| crystal | space group | system | theory | remark | result |
|---|---|---|---|---|---|
| LiHg2InS4 | R3m | - | ML-r2SCAN+rVV10, without spin-orbit coupling, over all directions | - | conduction-band effective mass 0.138 m₀ |
| Mg2HfSn | P3m1 | - | ML-r2SCAN meta-GGA | - | plasma energy ħω_p 3.70 eV |
| β-Al1.5In0.5O3–β-AlIn0.5Ga0.5O3 heterointerface (substrate: β-Ga2O3(−201)) | - | - | an ML model of a dielectric-dependent hybrid+SOC | this method failed a lab check | conduction band discontinuity ΔE_c (positive if higher in the second layer) -0.71 eV |
| TiSi on H-terminated diamond(111) | - | - | ML-r2SCAN meta-GGA | - | areal energy density of the interface 0.96 J m⁻² |
| Au(111) on KCl(001) (rock salt structure) | - | - | ML-r2SCAN+rVV10 | this method failed a lab check | separation work 0.39 J m⁻² |
| Pt8Ga | I4/mmm | - | ML-r2SCAN meta-GGA | - | E_f -0.20 eV per atom |
| triclinic Mg2Zn6Te3Se5 | P1 | - | ML-r2SCAN+rVV10 | - | bulk modulus B 56 GPa |
| monoclinic SnSe7 | P2 | - | ML-r2SCAN+rVV10 | - | valence-band hole effective mass 1.12 m₀ |
| glassy zirconium niobium oxynitride (Nb/(Zr+Nb) = 0.31, N/(N+O) = 0.22) | - | - | ML-r2SCAN+rVV10 | a learned potential made the glass | ΔE_f -2.98 eV per atom |
| amorphous Ca50Ta29Ni21 oxide | - | - | ML-r2SCAN+rVV10 | a learned potential made the glass | density (d) 5.40 g/cm³ |
| glassy Si0.69Mg0.2Ti0.11O1.8 | - | - | ML-HSE06 hybrid DFT | a learned potential made the glass | predicted gap with tail states 4.51 eV |
| rhombohedral TiMo2N2 | R-3m | - | ML-r2SCAN+rVV10, quasi-harmonic to first order | - | direction-averaged linear expansion coefficient α_L(300 K) computed with the r2SCAN functional 6.2 10⁻⁶/K |
| monoclinic NbTeI3 | P2/c | (100) slab | ML-r2SCAN+rVV10 | - | E_vac − E_VBM 5.46 eV |
| orthorhombic Zr4TiAl2NiGe5 | Amm2 | (102) slab | ML-r2SCAN meta-GGA | - | electron work function 4.11 eV |
| GaSiAsSe | P-3m1 | at 300 K | ML-r2SCAN meta-GGA | - | lattice thermal conductivity κ_pure of isotopically pure material 29.2 W m⁻¹ K⁻¹ |
| Hf2N2Se | P63/mmc | - | ML-DD-r2SCANH with spin-orbit coupling | - | predicted band gap E_g 1.45 eV |
| monoclinic C14H8Cu2N14 | P21/c | - | ML-r2SCAN and r2SCAN+rVV10 | - | static dielectric constant 4.35 |
| cubic ZrRh3B | Pm-3m | (221) slab | ML-r2SCAN meta-GGA | - | electron work function 4.37 eV |
| tetragonal Sr4Bi2N | I4/mmm | (105) slab | ML-RPBE | - | E_ad of C using RPBE 3.45 eV |
| amorphous Mg73Ti27 oxynitride with 11% N | - | - | an ML model of a learned potential | - | mass per unit volume 3.44 g/cm³ |
| glassy Nb0.72La0.28O2.22 | - | - | ML-r2SCAN meta-GGA | a learned potential made the glass | dielectric constant κ (static) 22.8 |
| glassy Ge0.3As0.31Te0.25Se0.14 | - | - | ML-r2SCAN with HSE06's shift | a learned potential made the glass; this method failed a lab check | predicted optical band gap (Tauc) 0.67 eV |
| monoclinic MnTiZrO5 | C2/c | - | ML-r2SCAN+U | without LO-TO splitting | maximum zone-center phonon frequency (no LO-TO splitting) 828 cm-1 |
| Zn0.1875Mg0.8125S–CdS0.9375Te0.0625 heterointerface (substrate: InP(001)) | - | - | ML-HSE06+SOC | this method failed a lab check | conduction band discontinuity ΔE_c (positive if higher in the second layer) -1.27 eV |
| Ra3In2O5Cl2 | I4/mmm | (110) surface, from the bulk band edges | ML-r2SCAN meta-GGA | - | E_vac − E_VBM 5.18 eV |
| monoclinic K6Pd2Zn | C2/m | - | ML-r2SCAN meta-GGA | - | E_f -0.05 eV per atom |
| monoclinic SrPr2Si2S8 | Cc | - | ML-r2SCAN meta-GGA | - | G 18.0 GPa |
| monoclinic ZnAu2O4 | C2/c | (110) slab | ML-r2SCAN meta-GGA | - | surface energy per unit area 1.09 J m⁻² |
| Ca2YAgS4 | P63 | - | ML-r2SCAN+rVV10 | without LO-TO splitting | maximum zone-center phonon frequency (no LO-TO splitting) 327 cm-1 |
| orthorhombic Zr2PbSi3 | Pmmn | (103) slab | ML-r2SCAN meta-GGA | - | electron work function 4.22 eV |
| rhombohedral La4PdGe3 | R-3m | - | ML-r2SCAN meta-GGA | - | plasma energy ħω_p 1.91 eV |
| Cu2CaGeTe2S2 | Fmm2 | - | ML-HSE06 hybrid DFT | - | high-frequency dielectric constant 7.95 |